crystal & theory & n-SBH [eV] \\
\hline
Tl(0001) on top of Hf-ended orthorhombic perovskite-type SrHfO3(101) & ML-r2SCAN+rVV10 with HSE06 band edges & 2.36 \\
Pt3Sn(111) on top of thortveitite-type Y2Si2O7(111) & ML-r2SCAN+rVV10 with HSE06 band edges & 3.15 \\
CuZn(110) on Sr-ended SrSnO3(010) (orthorhombic perovskite structure) & ML-r2SCAN+rVV10 with HSE06 band edges & 0.63 \\
Pd(111) on top of lithium niobate-type LiNbO3(11−20) & ML-r2SCAN+rVV10 with HSE06 band edges & 1.40 \\
Cu3Au(111) on top of SiO2(101) (α-cristobalite type) & ML-r2SCAN+rVV10 with HSE06 band edges & 4.01 \\
TiN(001) on top of scheelite-type LiYF4(101) & ML-r2SCAN+rVV10 with HSE06 band edges & 2.59 \\
Pd(001) on ZrSiO4(101) (zircon structure) & ML-r2SCAN+rVV10 with HSE06 band edges & 3.60 \\
CuZn(110) on top of BaO-ended cubic perovskite-type BaSnO3(001) & ML-r2SCAN+rVV10 with HSE06 band edges & -0.15 \\
Ti(0001) on top of wurtzite-type BeO(11−20) & ML-r2SCAN+rVV10 with HSE06 band edges & 4.50 \\
RuAl(110) on top of ilmenite-type ZnTiO3(10−14) & ML-r2SCAN+rVV10 with HSE06 band edges & 1.38 \\
Ru(0001) on ZnAl2O4(001) (spinel structure) & ML-r2SCAN+rVV10 with HSE06 band edges & 2.68 \\
Ir(111) on top of K2NiF4-type Sr2TiO4(001) & ML-r2SCAN+rVV10 with HSE06 band edges & 1.28 \\
AgMg(110) on top of zircon-type ZrSiO4(101) & ML-r2SCAN+rVV10 with HSE06 band edges & 1.87 \\
Ni(111) on top of shcherbinaite-type V2O5(001) & ML-r2SCAN+rVV10 with HSE06 band edges & 0.48 \\
Pd(111) on top of Li-ended γ-LiAlO2-type LiAlO2(101) & ML-r2SCAN+rVV10 with HSE06 band edges & 3.38 \\
NiAl(110) on top of wolframite-type MgWO4(010) & ML-r2SCAN+rVV10 with HSE06 band edges & 0.63 \\